At the ML-r²SCAN+rVV10 level, monolayer BiOBr on PtTe shows an unrelaxed interfacial cleavage energy of 0.2 J/m2. According to ML-r²SCAN+rVV10, monolayer GaSe on Ca2N has an unrelaxed interfacial cleavage energy of 1.5 J/m2. According to ML-r²SCAN+rVV10, monolayer SnSe2 on Ir(100) has an unrelaxed interfacial cleavage energy of 4.8 J/m2. According to ML-r²SCAN+rVV10, 1L HfSe2 contacted by Tl(10-10) has an unrelaxed interfacial cleavage energy of 0.5 J/m2. At the ML-r²SCAN+rVV10 level, monolayer PbI2 on Ru(10-10) shows an unrelaxed interfacial cleavage energy of 1.0 J/m2. At the ML-r²SCAN+rVV10 level, 1L PdSe2 contacted by NbN(100) shows an unrelaxed interfacial cleavage energy of 2.6 J/m2. At the ML-r²SCAN+rVV10 level, 1L WSSe (S side down) contacted by Au(100) shows an unrelaxed interfacial cleavage energy of 0.7 J/m2. At the ML-r²SCAN+rVV10 level, monolayer SnSe on HfTe2 shows an unrelaxed interfacial cleavage energy of 0.3 J/m2. According to ML-r²SCAN+rVV10, 1L PdSe2 contacted by graphite has an unrelaxed interfacial cleavage energy of 0.3 J/m2. At the ML-r²SCAN+rVV10 level, 1L WSSe (S side down) contacted by Ni(100) shows an unrelaxed interfacial cleavage energy of 1.5 J/m2. At the ML-r²SCAN+rVV10 level, 1L GaS contacted by Bi(01-12) shows an unrelaxed interfacial cleavage energy of 0.3 J/m2. According to ML-r²SCAN+rVV10, 1L Sb2Te3 contacted by PtTe has an unrelaxed interfacial cleavage energy of 0.3 J/m2. At the ML-r²SCAN+rVV10 level, 1L ZrSe2 contacted by Ti2CCl2 shows an unrelaxed interfacial cleavage energy of 0.2 J/m2. According to ML-r²SCAN+rVV10, 1L GeS contacted by graphite has an unrelaxed interfacial cleavage energy of 0.3 J/m2. At the ML-r²SCAN+rVV10 level, 1L WSi2N4 contacted by TiN(100) shows an unrelaxed interfacial cleavage energy of 0.5 J/m2. According to ML-r²SCAN+rVV10, 1L h-BN contacted by VSe2 has an unrelaxed interfacial cleavage energy of 0.3 J/m2. At the ML-r²SCAN+rVV10 level, monolayer SnSe2 on AuAl2(111) shows an unrelaxed interfacial cleavage energy of 2.4 J/m2. According to ML-r²SCAN+rVV10, 1L BiOI contacted by Ir(110) has an unrelaxed interfacial cleavage energy of 1.0 J/m2. At the ML-r²SCAN+rVV10 level, 1L SnSe contacted by Pb(111) shows an unrelaxed interfacial cleavage energy of 0.5 J/m2. At the ML-r²SCAN+rVV10 level, monolayer WSi2N4 on NbS2 shows an unrelaxed interfacial cleavage energy of 0.3 J/m2. According to ML-r²SCAN+rVV10, monolayer BiOCl on TiC(100) has an unrelaxed interfacial cleavage energy of 0.3 J/m2. At the ML-r²SCAN+rVV10 level, 1L α-In2Se3 (octahedral In down) contacted by Hf(0001) shows an unrelaxed interfacial cleavage energy of 6.1 J/m2. According to ML-r²SCAN+rVV10, 1L PtTe2 contacted by Ti(0001) has an unrelaxed interfacial cleavage energy of 2.3 J/m2. According to ML-r²SCAN+rVV10, 1L phosphorene contacted by RhTe2 has an unrelaxed interfacial cleavage energy of 0.3 J/m2.